Surrogate-model predictions

ML-predicted HSE06 gives Zr on Zn's site next to interstitial Co in zinc-blende ZnSe (space group F-43m) (remark: shallow levels aren't counted) a trap level Et − Ev (3+/2+) of 1.31 eV.

ML-estimated HSE06 gives a carbon-on-oxygen substitution adjacent to a carbon-on-oxygen substitution in hexagonal lanthana (space group P-3m1) (remark: shallow levels aren't counted) a trap level Et − Ev (4+/2+) of 2.42 eV.

ML-predicted HSE06 predicts that a strontium-on-carbon substitution adjacent to a silicon-site vacancy in 4H-silicon carbide (remark: shallow levels aren't counted) has a trap level Et − Ev (1-/2-) of 2.42 eV.

ML-HSE06 predicts that a sulfur-on-silicon substitution adjacent to lithium at an interstitial site in zinc-blende Si0.5Ge0.5 (an ordered alloy) (remark: shallow levels aren't counted) has a trap level Et − Ev (2+/1+) of 0.12 eV.

surrogate HSE06 gives a tellurium-on-selenium substitution adjacent to iron at an interstitial site in 2H-tungsten diselenide (remark: shallow levels aren't counted) a trap level Et − Ev (1+/0) of 1.31 eV.

surrogate HSE06 predicts that a barium-on-hafnium substitution adjacent to interstitial oxygen in baddeleyite-type hafnia (remark: shallow levels aren't counted) has a trap level Et − Ev (2-/4-) of 2.95 eV.

ML-HSE06 gives Ag on Ga's site next to B on Ga's site in wurtzite GaN (space group P63mc) (remark: shallow levels aren't counted) a trap level Et − Ev (1+/0) of 0.26 eV.

ML-predicted HSE06 gives a barium-on-germanium substitution adjacent to a tungsten-on-germanium substitution in α-quartz germania (space group P3_121) (remark: shallow levels aren't counted) a trap level Et − Ev (3+/2+) of 0.07 eV.

ML-estimated HSE06 gives a sodium-on-boron substitution adjacent to an yttrium-on-boron substitution in c-boron nitride (remark: shallow levels aren't counted) a trap level Et − Ev (1+/0) of 0.46 eV.

ML-estimated HSE06 predicts that a carbon-on-arsenic substitution adjacent to antisite gallium on the arsenic sublattice in zinc-blende gallium arsenide (space group F-43m) (remark: shallow levels aren't counted) has a trap level Et − Ev (0/1-) of 0.44 eV.

estimated HSE06 gives a lanthanum-on-calcium substitution adjacent to a zinc-on-calcium substitution in fluorite calcium fluoride (remark: shallow levels aren't counted) a trap level Et − Ev (1+/1-) of 7.68 eV.

estimated HSE06 predicts that a carbon-on-oxygen substitution adjacent to a strontium-on-hafnium substitution in ordered Hf0.5Zr0.5O2 (space group Pc) (an ordered alloy) (remark: shallow levels aren't counted) has a trap level Et − Ev (4+/2+) of 2.86 eV.

estimated HSE06 gives a beryllium-on-aluminum substitution adjacent to a potassium-on-aluminum substitution in w-aluminum nitride (remark: shallow levels aren't counted) a trap level Et − Ev (0/1-) of 1.32 eV.

ML-predicted HSE06 gives B on C's site next to Lu on C's site in C (space group Fd-3m) (remark: shallow levels aren't counted) a trap level Et − Ev (1-/2-) of 5.11 eV.

ML-predicted HSE06 gives a niobium-on-indium substitution adjacent to beryllium at an interstitial site in ZB indium phosphide (remark: shallow levels aren't counted) a trap level Et − Ev (1+/0) of 1.33 eV.

ML-predicted HSE06 predicts that a carbon-on-silicon substitution adjacent to an yttrium-on-silicon substitution in low quartz (silica) (remark: shallow levels aren't counted) has a trap level Et − Ev (1+/0) of 1.06 eV.

ML-estimated HSE06 predicts that a manganese-on-yttrium substitution adjacent to a tantalum-on-yttrium substitution in cubic yttria (space group Ia-3) (remark: shallow levels aren't counted) has a trap level Et − Ev (4+/3+) of 0.04 eV.

ML-estimated HSE06 gives a zirconium-on-tin substitution adjacent to fluorine at an interstitial site in tetragonal tin monoxide (remark: shallow levels aren't counted) a trap level Et − Ev (1+/0) of 0.13 eV.

estimated HSE06 predicts that interstitial O next to interstitial Zn in InGaZnO4 (space group P2/m) (an ordered alloy) (remark: shallow levels aren't counted) has a trap level Et − Ev (2+/0) of 1.68 eV.

ML-estimated HSE06 gives a beryllium-on-indium substitution adjacent to a carbon-on-oxygen substitution in bixbyite indium(III) oxide (remark: shallow levels aren't counted) a trap level Et − Ev (5+/3+) of 1.94 eV.

ML-predicted HSE06 gives an arsenic-on-oxygen substitution adjacent to a chlorine-on-oxygen substitution in wurtzite zinc oxide (space group P6_3mc) (remark: shallow levels aren't counted) a trap level Et − Ev (1+/0) of 1.26 eV.

surrogate HSE06 predicts that Ta on Cu's site next to interstitial H in Cu2O (space group Pn-3m) (remark: shallow levels aren't counted) has a trap level Et − Ev (1+/0) of 1.76 eV.

ML-predicted HSE06 predicts that an iron-on-titanium substitution adjacent to fluorine at an interstitial site in rutile (titanium dioxide) (remark: shallow levels aren't counted) has a trap level Et − Ev (0/1-) of 0.8 eV.

estimated HSE06 predicts that a tungsten-on-zirconium substitution adjacent to carbon at an interstitial site in monoclinic zirconium dioxide (remark: shallow levels aren't counted) has a trap level Et − Ev (5+/4+) of 2.27 eV.